Machine-learning estimates, not calculations

ML-predicted HSE predicts that Mo<sub>Ge</sub>–N<sub>i</sub> in α-quartz germanium oxide has a complex binding energy for (Mo<sub>Ge</sub>–N<sub>i</sub>) (q = -2) from Mo<sub>Ge</sub> (q = 0) + N<sub>i</sub> (q = -2) (positive if bound) of 1.09 eV.
ML-estimated HSE predicts that B incorporated on the C sublattice next to vanadium in an interstitial position in 4H-carborundum has a complex binding energy for neutral defects (positive if bound) of 2.86 eV.
ML-HSE gives Nb<sub>Ti</sub>–Cl<sub>i</sub> in anatase titanium(IV) oxide a complex binding energy for (Nb<sub>Ti</sub>–Cl<sub>i</sub>) (q = +1) from Nb<sub>Ti</sub> (q = +1) + Cl<sub>i</sub> (q = 0) (positive if bound) of 0.01 eV.
estimated HSE predicts that Cl<sub>i</sub>–O<sub>i</sub> in cubic boron monoarsenide (F-43m, no. 216) has a complex binding energy for (Cl<sub>i</sub>–O<sub>i</sub>) (q = 0) from Cl<sub>i</sub> (q = 0) + O<sub>i</sub> (q = 0) (positive if bound) of 0.78 eV.
ML-predicted HSE predicts that Be<sub>In</sub>–W<sub>In</sub> in zinc blende indium monophosphide has a complex binding energy for neutral defects (positive if bound) of 1.57 eV.
estimated HSE gives P<sub>O</sub>–Na<sub>i</sub> in HfO<sub>2</sub> (hafnium dioxide) (Pca2<sub>1</sub>, no. 29) a complex binding energy for (P<sub>O</sub>–Na<sub>i</sub>) (q = 0) from P<sub>O</sub> (q = -1) + Na<sub>i</sub> (q = +1) (positive if bound) of 0.41 eV.
estimated HSE gives F<sub>i</sub>–Li<sub>i</sub> in alpha-quartz silicon(IV) oxide a complex binding energy for Fermi level in the middle of the gap (positive if bound) of 1.49 eV.
ML-HSE predicts that Mg on Ga's site next to Zr on Ga's site in InGaZnO4 (P2/m) (an ordered alloy) has a complex binding energy for neutral defects (positive if bound) of 3.07 eV.